# Output of a DFT surrogate for known or invented materials (not simulated directly)

When V2MoPt [P4/mmm, #123] is calculated with ML-r2SCAN, the predicted Eg is 0.00 eV.

We ran ML-r2SCAN on La2Si [P-62m, #189] and found that its predicted Eg is 0.00 eV.

When KNi2AlO6 [P63/m, #176] is calculated with ML-r²SCAN+U, the E_form is -1.65 eV/atom.

We ran ML-r2SCAN on the Mg5Ga2–GaN(000-1) interface and found that its energy per unit interface area is 0.79 J/m2.

When the (010) surface of Sr3Ca5Mn8S24 [Pmc21] is calculated with ML-r2SCAN, the ionization potential is 5.30 eV.

We ran ML-PBEsol on Sc2ZrN3 [I4/mmm, #139] and found that its predicted Eg is 0.00 eV.

We ran ML-r²SCAN+rVV10 on the (01-18) surface of Ge2SeCl2 [R3m, #160] and found that its E_surf is 0.24 J/m2.

We ran ML-HSE06 on Li4CrNbO6 [C2, #5] and found that its predicted Eg is 4.34 eV.

When Hf7SiTc3C2 [Pmma] is calculated with ML-r2SCAN (remark: without LO-TO splitting), the highest Γ-point phonon frequency is 624 1/cm.

When Ga–In–Hf–O glass (19.7 at.% Ga, 11.6 at.% In, 7.3 at.% Hf and 61.5 at.% O) is calculated with ML-r2SCAN (remark: a learned potential made the glass), the low-frequency dielectric constant is 14.4.

We ran ML-r2SCAN on TaNb2Al2Si4W3 [P1, #1] and found that its modulus of rigidity (G) is 120 GPa.

When CsSiAsTe [P-43m] is calculated with ML-HSE06, the predicted Eg is 1.90 eV.

We ran ML-r2SCAN on crystalline Al3MoN4 on amorphous HfO2 (remark: a learned potential made the glass) and found that its rigid work of separation is 2.71 J/m2.

When MgIn5Ge4 [P4/mmm] is calculated with ML-r2SCAN, the predicted Eg is 0.00 eV.

We ran ML-r2SCAN on Sm2Co5Zn2 [R-3m, #166] (remark: 4f levels left out) and found that its predicted Eg is 0.00 eV.

When Zn5Sn3(HfN2)2N6 [R-3m, #166] is calculated with ML-r2SCAN, the r2SCAN high-frequency relative permittivity is 7.71.

We ran an ML model of the study of adsorption in HSE06 (starting from r²SCAN's structures) on the (10-10) surface of Cu3Bi [P63cm, #185] and found that its adsorption energy E_ads of OH calculated with the HSE06 hybrid functional is 0.36 eV.

We ran ML-r²SCAN+rVV10 on Ia-3 In2O3(100) on Cmc21 Si2N2O(100) (remark: this method failed a lab check) and found that its work of separation (WoS) is 2.98 J/m2.

When SrLi5Sn3 [P63/mcm, #193] is calculated with ML-r2SCAN, the predicted Eg is 0.00 eV.

When the RhIn–Ge(001) interface is calculated with ML-r2SCAN, the energy per unit interface area is 0.60 J/m2.

When trigonal NiTe2(0001) deposited on rhombohedral Bi2Se3(0001) is calculated with ML-r²SCAN+rVV10 with HSE06 band edges (remark: this method failed a lab check), the electron injection barrier is -0.75 eV.

When a neutral zirconium vacancy in Sr6BaZr(BO3)6 [R-3, #148] (Zr-rich) is calculated with ML-r2SCAN, the ΔEf is 15.22 eV.

When a magnesium dopant on a hafnium site in Hf3SnO8 [P2, #3] is calculated with ML-r²SCAN with HSE06 band edges (remark: further charges may be stable), the acceptor ionization energy (-1/0) is 1.22 eV.

We ran ML-r²SCAN+rVV10 on Tl(0001) on a B2O3(01−11) substrate (remark: this method failed a lab check) and found that its interfacial cleavage energy is 0.23 J/m2.

We ran ML-r²SCAN+rVV10 on B–Si–Li–O glass (21.5 at.% B, 13.8 at.% Si, 3.1 at.% Li and 61.5 at.% O) (remark: a learned potential made the glass) and found that its elastic modulus is 38.7 GPa.

We ran ML-r²SCAN+U on NiSO3·6H2O [R3, #146] and found that its bulk modulus is 33.4 GPa.

When Ti3GeO8 [P2, #3] is calculated with ML-PBEsol, the bulk modulus is 222 GPa.

We ran ML-r²SCAN+rVV10 on CsLaS2 [R-3m, #166] and found that its bulk modulus is 41.4 GPa.

When V and Mg on each other's sites in MgV5O10 [P-1] (charge: 0) is calculated with ML-r2SCAN, the swap energy ΔE_swap for two nearby atoms is 0.58 eV.

When a Mg0.6La0.4O1.2/monolayer MoSe2 stack is calculated with ML-r²SCAN with hybrid band edges (remark: a learned potential made the glass; this method failed a lab check), the conduction band offset (insulator relative to the semiconductor) is 3.13 eV.

When PuAl2 [Imma, #74] is calculated with ML-r2SCAN, the bulk modulus is 72 GPa.

We ran ML-r²SCAN+rVV10 on Si–Ca–O–N glass (34.3 at.% Si, 6.5 at.% Ca, 27.2 at.% O and 31.9 at.% N) (remark: a learned potential made the glass) and found that its mass density (ρ) is 2.81 g/cm3.